Estimates, from a fitted model

Columns: ML-estimated band gap [electron volts]; ML-estimated mean atomic volume [Å³]
Bi2MnNiO6 = 1.4 11.9
Cd0.16Ba1.84In2Se5 = 2.2 30
Be2Cr3Li3Te8 = 0.52 23
GdMg3P3 = 1.4 22
As0.03Sb1.97S3 = 1.7 24
Na2Sb2Se9Tb2 = 1.3 26
AgAsCoMgS4 = 1.9 21
BaCo2O4 = 1.2 13.6